compound & symmetry & system & theory & remark & result \\
\hline
amorphous W82Se18 oxynitride with 16% N & - & - & ML-r²SCAN+rVV10 & a learned potential made the glass & density 5.84 g/cm3 \\
HgPbP$_{14}$ & Pnma & (111)-oriented surface & ML-DFT (r2SCAN) & - & valence band maximum below the vacuum level 5.36 eV \\
Zr$_{3}$In contact to AlSb(001) & - & - & ML-r²SCAN with HSE06 band edges & this method failed a lab check & Φ$_{Bn}$ 0.87 eV \\
AgCd2GaS4 & Pmn21 & Si on Ga's site & ML-hybrid DFT (HSE06) & further charges may be stable & trap level E$_{t}$ − E$_{v}$ (+1/0) 2.22 eV \\
Fe$_{11}$O$_{16}$ & P$\bar{4}$ & - & ML-r²SCAN+U & without LO-TO splitting & ω$_{max}$(Γ) 687 cm⁻¹ \\
Li$_{8}$TaNb$_{7}$O$_{24}$ & R3 & migration of the lithium vacancy, ion charge: 1, path: the easiest & ML-HSE06 on a learned potential's paths & - & E$_{mig}$ 1.23 eV \\
YMnWO$_{6}$ & Pna2$_{1}$ & - & ML-DFT (r2SCAN) & - & estimated VBM–CBM gap 1.00 eV \\
Fd$\bar{3}$m ScNi$_{2}$(100) on a Fd$\bar{3}$m Mg$_{2}$GeO$_{4}$(111) substrate & - & - & ML-r²SCAN+rVV10 with HSE06 band edges & this method failed a lab check & Φ$_{Bn}$ 0.61 eV \\
Yb11Te2Si10 & C2/m & Te and Yb on each other's sites, charge: 0 & ML-DFT (r2SCAN) & - & energy required to interchange two atoms on nearby lattice sites 4.06 eV \\
GaAlSe3 & Cmc21 & - & ML-r²SCAN+rVV10 & - & effective mass of electrons 0.36 m0 \\
P6$_{3}$/m Si$_{3}$N$_{4}$(0001)/Pm$\bar{3}$m YPt$_{3}$(111) interface, coincidence cell 2 & - & - & ML-r²SCAN+rVV10 & this method failed a lab check & ideal work of separation 3.25 J/m2 \\
Y$_{3}$Mg$_{11}$ & Immm & - & ML-DFT (r2SCAN) & - & estimated VBM–CBM gap 0.00 eV \\
SrZr$_{0.5}$Sn$_{0.5}$O$_{3}$/Sr$_{0.5}$Pb$_{0.5}$Hf$_{0.75}$Sn$_{0.25}$O$_{3}$, strained to PbSnO$_{3}$ (001) & - & - & an ML model of a dielectric-dependent hybrid + SOC & this method failed a lab check & conduction band discontinuity ΔE$_{c}$ (positive if higher in Sr$_{0.5}$Pb$_{0.5}$Hf$_{0.75}$Sn$_{0.25}$O$_{3}$) -1.13 eV \\
Si$_{0.0625}$Ge$_{0.9375}$/Si$_{0.84375}$Ge$_{0.15625}$, strained to Si (110) & - & - & ML-HSE06 + SOC & this method failed a lab check & valence band discontinuity ΔE$_{v}$ (positive if higher in Si$_{0.0625}$Ge$_{0.9375}$) 0.85 eV \\
SrV$_{2}$Se$_{4}$ & Pbcm & temperature: 300 & ML-DFT (r2SCAN) & - & κ$_{L}$ (avg., isotopically pure, 300 K, r2SCAN-BTE) 2.35 W/(m·K) \\
Pbca PdS$_{2}$(001)/I$\bar{4}$2d CuInSe$_{2}$(110) interface & - & - & ML-r²SCAN+rVV10 with HSE06 band edges & - & valence band discontinuity ΔE$_{v}$ (positive if higher in PdS$_{2}$) 0.11 eV \\
ZnBeF4 & I41/a & - & ML-DFT (r2SCAN) & - & modulus of elasticity in shear 23.7 GPa \\
Ga$_{2}$FeCu$_{3}$Rh$_{9}$W$_{2}$ & Pmn2$_{1}$ & - & ML-DFT (r2SCAN) & - & formation enthalpy -0.28 eV per atom \\
Na$_{2}$In$_{2}$SiSe$_{6}$ & Cc & (30$\bar{1}$)-oriented surface & ML-DFT (r2SCAN) & - & surface energy γ 0.32 J/m2 \\
Na$_{6}$Cd$_{2}$Ag$_{2}$P$_{3}$N & Ima2 & - & ML-r²SCAN+rVV10 & - & effective mass of electrons 0.198 m0 \\
TaW2 & P63/mmc & (10-10) surface & ML-r²SCAN+D4 & - & work function 4.41 eV \\
non-crystalline Si$_{0.91}$B$_{0.05}$Ca$_{0.04}$O$_{x}$N$_{y}$ (N/(N+O) = 0.78) & - & - & ML-r²SCAN+rVV10 & a learned potential made the glass & Young's modulus 207 GPa \\
PrCuSc2 & Cmcm & - & ML-DFT (r2SCAN) & - & electron-phonon resistivity at 300 K 122 uOhm cm \\
KTlSeO$_{4}$ & Cmcm & (130)-oriented surface & ML-DFT (r2SCAN) & - & surface energy γ 0.22 J/m2 \\